Output of a DFT surrogate for real and hypothetical materials (not simulated directly).

Formula & Symmetry & Theory & Highest phonon frequency [cm-1] \\
\hline
SrAl$_2$O$_4$ (strontium aluminate) & P6$_3$ & ML-r²SCAN & 952 \\
CaSiN$_2$ (calcium silicon nitride) & I$\bar{4}$2d & ML-r²SCAN & 1024 \\
CaIn2Te3S & P1 & ML-r2SCAN+rVV10 & 322 \\
LaPdBN & P4/nmm & ML-r²SCAN & 1071 \\